Output of a DFT surrogate for possibly hypothetical materials (not simulated directly).

When an orthorhombic NiGe(001)/tetragonal CuGaSe2(103) junction is calculated with ML-r²SCAN+rVV10 (remark: this method failed a lab check), the ideal work of separation (W_sep) is 1.26 J m⁻².
We ran ML-r²SCAN+rVV10 with HSE06 band edges on a selenium antisite on the manganese site in MnSe in F-43m (remark: further charges may be stable) and found that its (0/-1) CTL above the VBM is 1.79 eV.
We ran ML-DFT-r2SCAN on the (112) surface of PtIr8 in I4/mmm and found that its work function is 5.43 eV.
When Lu3AlO6 in R-3 is calculated with ML-DFT-r2SCAN, the ε∞ (r2SCAN) is 3.72.
When a-Se-Ge-Sb-Te (29 at.% Ge, 25 at.% Sb and 6 at.% Te, balance Se) is calculated with ML-r²SCAN with HSE06's shift (remark: a learned potential made the glass; this method failed a lab check), the predicted band gap energy by the Tauc method is 0.68 eV.
When RbTlSiTe2S in C2/m is calculated with ML-DFT-r2SCAN, the ε∞ (r2SCAN) is 5.74.
When YbGa2(10-11) in P6/mmm is calculated with ML-DFT-r2SCAN, the E_surf is 1.04 J m⁻².
When Y3Co2Cu in P4/mmm is calculated with ML-DFT-r2SCAN, the E_f is -0.14 eV/atom.